Machine-learning estimates, not calculations

Within ML-predicted HSE06, the Y_{Al}-S_{N} associate in 2H-aluminium nitride (remark: shallow levels aren't counted) is found to have an ε(+1/0) − Ev of 5.04 eV.

Within ML-estimated HSE06, Li on In's site next to Lu on Ga's site in InGaZnO4 in P2/m (an ordered alloy) is found to have an association energy (Li_{In}⁻¹ + Lu_{Ga}⁰ → (Li_{In}–Lu_{Ga})⁻¹, positive means attraction) of 0.3 eV.

The Cu_{Zn}-Al_{Zn} associate in cubic zinc telluride was studied in surrogate HSE06, where its association energy (Al_{Zn}⁺¹ + Cu_{Zn}⁻¹ → (Al_{Zn}–Cu_{Zn})⁰, positive means attraction) equals 0.38 eV.

Within ML-estimated r2SCAN, As migration by the interstitial mechanism in C in Fd-3m (diamond-cubic, charge -1) is found to have a migration barrier of 5 eV.

The Si_{O}-Al_{Hf} associate in ferroelectric orthorhombic hafnium dioxide was studied in ML-estimated HSE06, where its association energy (Al_{Hf}⁻¹ + Si_{O}⁻¹ → (Al_{Hf}–Si_{O})⁻², positive means attraction) equals 0.77 eV.

Within ML-HSE06, the V_{O}-P_{In} associate in bixbyite indium sesquioxide is found to have an association energy (Fermi energy at the conduction band edge, positive means attraction) of 1.11 eV.

Diffusion of interstitial As in 4H-carborundum (triply positive) was studied in estimated HSE06, where its migration barrier equals 2.65 eV.

Within ML-HSE06, the Nb_{Si}-Nb_{Si} associate in quartz (silicon dioxide) in P3₂21 (remark: shallow levels aren't counted) is found to have an ε(+2/+1) − Ev of 3.23 eV.

The Hᵢ-Beᵢ associate in C-type scandium(III) oxide was studied in ML-predicted HSE06 (remark: shallow levels aren't counted), where its ε(+1/-1) − Ev equals 5.2 eV.

Within ML-predicted HSE06, the Zr_{Sr}-Ca_{Sr} associate in antiferrodistortive strontium titanium oxide is found to have an association energy (Ca_{Sr}⁰ + Zr_{Sr}⁰ → (Ca_{Sr}–Zr_{Sr})⁰, positive means attraction) of -0.12 eV.

The Oᵢ-Feᵢ associate in zinc-blende gallium(III) phosphide in F4̄3m was studied in ML-estimated HSE06, where its association energy (Feᵢ⁰ + Oᵢ⁰ → (Feᵢ–Oᵢ)⁰, positive means attraction) equals 0.34 eV.

Migration of the In_{Mo}–V_{Mo} pair in bcc molybdenum was studied in estimated r2SCAN, where its migration barrier equals 1.7 eV.

The Fᵢ-Beᵢ associate in zinc-blende Si₀.₅Ge₀.₅ (an ordered alloy) was studied in ML-estimated HSE06, where its association energy (Beᵢ⁰ + Fᵢ⁻¹ → (Beᵢ–Fᵢ)⁻¹, positive means attraction) equals 0.41 eV.

Diffusion of interstitial K in hexagonal boron nitride (singly positive) was studied in surrogate r2SCAN, where its migration barrier equals 0.28 eV.

Within ML-predicted HSE06, As on Ga's site next to In on Ga's site in zinc-blende GaAs in F-43m is found to have an association energy (neutral defects, positive means attraction) of 0.08 eV.

Within surrogate r2SCAN, Bi migration by the interstitial mechanism in TiO2 in I41/amd (anatase, charge +5) is found to have a migration barrier of 2.02 eV.